Compound; Space group; Method; Interband ε_2 at 5 eV
La8PdAu2; C2/m; ML-r2SCAN; 5.30
orthorhombic Ag₂Zr₃Y₂; Cmmm, orthorhombic; ML-r2SCAN; 5.25
tetragonal GaPd₃Zr₄; P4/mmm, tetragonal; ML-r2SCAN; 11.2
tetragonal Ru₂NiZn₂AlY₆; P4/mmm, tetragonal; ML-r2SCAN; 7.46
Hf2V2Mo2C4Se; Amm2; ML-r2SCAN; 11.4
monoclinic Al₅IrLa₄; Cm, monoclinic; ML-r2SCAN; 7.45
rhombohedral Al₆Cu₂RuSr₃; R-3m, rhombohedral; ML-r2SCAN; 6.00
tetragonal VIrScP₂; I-4m2, tetragonal; ML-r2SCAN; 10.0